amorphous Ta66Si27Ti7 oxide was studied in an ML model of a learned potential, where its density equals 5.24 g/cc. CaF2(110) on top of ZnF2(101) was studied in ML-r2SCAN+rVV10 with HSE06 band edges, where its valence band offset Ev(CaF2) − Ev(ZnF2) equals -0.59 eV. Within ML-r2SCAN, Ba2Pd (#62) is found to have a ħω_p of 1.84 eV. the Ac3Zn2Al4(112) surface (#12) was studied in ML-r2SCAN+rVV10, where its electron work function equals 3.42 eV.